Sn2BSb2AsO8 (Imma) was studied in ML-DFT (r2SCAN), where its speed of longitudinal sound waves equals 4.40 km s⁻¹. ordered Ba0.4Sr0.4Ca0.2O (R-3m) was studied in ML-DFT (r2SCAN), where its F_vib(298 K) equals -7 meV atom⁻¹.